Pbcn Mo2C(010) on P4/nmm BiOF(001) | ML-r2SCAN+rVV10 with HSE06 band edges (remark: this method failed a lab check) | Schottky barrier height for electrons 0.56 eV
tetragonal YSi2(001) on SnO2(100) | ML-r2SCAN+rVV10 with HSE06 band edges (remark: this method failed a lab check) | Schottky barrier height for electrons -0.51 eV
Bi4Se3(0001) on BeSiN2(010) | ML-r2SCAN+rVV10 with HSE06 band edges (remark: this method failed a lab check) | Schottky barrier height for electrons 3.82 eV
Ti2InN(0001) on Si2CN4(100) | ML-r2SCAN+rVV10 with HSE06 band edges (remark: this method failed a lab check) | Schottky barrier height for electrons 2.66 eV
Ti2C(111) on LiF(100) | ML-r2SCAN+rVV10 with HSE06 band edges (remark: this method failed a lab check) | Schottky barrier height for electrons 4.31 eV
HfSi2(010) on NbBO4(110) | ML-r2SCAN+rVV10 with HSE06 band edges (remark: this method failed a lab check) | Schottky barrier height for electrons 0.50 eV
SrSn2As2(0001) on GaGeTe(0001) | ML-r2SCAN+rVV10 with HSE06 band edges (remark: this method failed a lab check) | Schottky barrier height for electrons 0.12 eV
tetragonal MoO2(100) on LiI(110) | ML-r2SCAN+rVV10 with HSE06 band edges (remark: this method failed a lab check) | Schottky barrier height for electrons 4.12 eV
Ir(111) on Mg4Nb2O9(0001) | ML-r2SCAN+rVV10 with HSE06 band edges (remark: this method failed a lab check) | Schottky barrier height for electrons 2.99 eV
Nb(110) on YCuS2(001) | ML-r2SCAN+rVV10 with HSE06 band edges (remark: this method failed a lab check) | Schottky barrier height for electrons 0.72 eV
YZn(110) on MgB7(010) | ML-r2SCAN+rVV10 with HSE06 band edges (remark: this method failed a lab check) | Schottky barrier height for electrons 0.87 eV
Pt2Si(112) on LaInO3(100) | ML-r2SCAN+rVV10 with HSE06 band edges (remark: this method failed a lab check) | Schottky barrier height for electrons 1.66 eV
Ir3Si4(100) on La2Pd2O5(100) | ML-r2SCAN+rVV10 with HSE06 band edges (remark: this method failed a lab check) | Schottky barrier height for electrons 0.70 eV
As(0001) on YNbO4(22-1) | ML-r2SCAN+rVV10 with HSE06 band edges (remark: this method failed a lab check) | Schottky barrier height for electrons 1.39 eV
ScPd3(111) on Sr3V2O8(0001) | ML-r2SCAN+rVV10 with HSE06 band edges (remark: this method failed a lab check) | Schottky barrier height for electrons 0.65 eV
ScGe(001) on AgAlS2(103), lattice match 2 | ML-r2SCAN+rVV10 with HSE06 band edges (remark: this method failed a lab check) | Schottky barrier height for electrons 1.25 eV
tetragonal MoO2(001) on Al2TiO5(011) | ML-r2SCAN+rVV10 with HSE06 band edges (remark: this method failed a lab check) | Schottky barrier height for electrons 1.10 eV
Y3Ge5(001) on AlGaN2(010) [wurtzite (10-10)] | ML-r2SCAN+rVV10 with HSE06 band edges (remark: this method failed a lab check) | Schottky barrier height for electrons 1.94 eV
CoSi2(110) on NaF(100) | ML-r2SCAN+rVV10 with HSE06 band edges (remark: this method failed a lab check) | Schottky barrier height for electrons 4.15 eV
HfSi(001) on cubic CsPbBr3(100) | ML-r2SCAN+rVV10 with HSE06 band edges (remark: this method failed a lab check) | Schottky barrier height for electrons 0.30 eV
R-3m Sb(0001) on C2/c MgGeO3(110) | ML-r2SCAN+rVV10 with HSE06 band edges (remark: this method failed a lab check) | Schottky barrier height for electrons 0.82 eV
TiAl(001) on MgMoO4(110) | ML-r2SCAN+rVV10 with HSE06 band edges (remark: this method failed a lab check) | Schottky barrier height for electrons 0.78 eV
hexagonal NbN(10-10) on FeSi2(201) | ML-r2SCAN+rVV10 with HSE06 band edges (remark: this method failed a lab check) | Schottky barrier height for electrons 0.94 eV
Ag(111) on Zr3GeO8(001) | ML-r2SCAN+rVV10 with HSE06 band edges (remark: this method failed a lab check) | Schottky barrier height for electrons 1.23 eV